These calculated values have been blurred a little, so none is exact.

For orthorhombic Pt2Ge3(100) on top of orthorhombic ScAlN2(100) [wurtzite (11-20)] (remark: this method failed a lab check: a barrier's change between two metals on one substrate), the n-type barrier height expected from approximate r2SCAN+rVV10 with HSE06 band edges is 2.71 eV.
We consider the IrO2/6H-SiC(0001) interface (remark: this method failed its lab check), for which the approximate r2SCAN with HSE06 band edges n-type barrier height is about 1.57 eV.
Note on the Ti3Au/ZnO(10-10) interface (remark: this method failed its lab check): n-type barrier height with approximate r2SCAN with HSE06 band edges is about -0.2 eV.
Entry for Pm-3m HoTl(110) on I-4 ZnAl2Se4(100) (remark: this method failed a lab check: a barrier's change between two metals on one substrate; 4f levels left out): approximate r2SCAN+rVV10 with HSE06 band edges n-type barrier height = 1.12 eV.
The approximate r2SCAN with HSE06 band edges prediction for the n-type barrier height of the Tl/α-Ga2O3(11-20) interface (remark: this method failed its lab check) is 1.9 eV.
The approximate r2SCAN+rVV10 with HSE06 band edges functional places the n-type barrier height for a Pt3Sn(111) coating on Ga2O3(100) (β-gallia type) at 1.1 eV.
The approximate r2SCAN with HSE06 band edges prediction for the n-type barrier height of TiB on diamond(111) (remark: this method failed its lab check) is about 3.82 eV.
Estimated n-type barrier height for NbS on GaAs(110) (remark: this method failed its lab check) (approximate r2SCAN with HSE06 band edges): 1.03 eV.
In the approximate r2SCAN with HSE06 band edges description of the Zr5Pb3/ZnS(001) interface (remark: this method failed its lab check), the n-type barrier height is 0.58 eV.
With the approximate r2SCAN with HSE06 band edges functional, the n-type barrier height for Fe3Si on 4H-SiC(0001) (remark: this method failed its lab check) works out to 1.44 eV.
Method: approximate r2SCAN+rVV10 with HSE06 band edges; property: n-type barrier height; structure: cubic NiSi2(110) on top of orthorhombic AgCuS(010) (remark: this method failed a lab check: a barrier's change between two metals on one substrate); value: 1.31 eV.
The CBO (barrier for electrons) obtained with approximate r2SCAN with hybrid band edges for the 4H-SiC/a-Al0.7Be0.3O1.35 interface (remark: a learned potential made the glass; this method failed a lab check: barrier for electrons) is 1.06 eV.
Next is the SiGe/a-Zr0.6Hf0.4O2 interface (remark: a learned potential made the glass; this method failed its lab check), where approximate r2SCAN with hybrid band edges puts the CBO (barrier for electrons) at about 1.8 eV.
Approximate r2SCAN+rVV10 with HSE06 band edges n-type barrier height for Fm-3m Cu(111) on I41/amd HfSiO4(100) (remark: this method failed a lab check: a barrier's change between two metals on one substrate): 2.6 eV.
